# Learned estimates of DFT results (not calculations)

Compound & Space group & Theory & Estimated band gap E_g [eV] \\
\hline
Li4Y3BiS8 & R-3m & ML-r2SCAN & 2.49 \\
Ir2Sn10AgAu11 & P4/mmm & ML-r2SCAN & 0.00 \\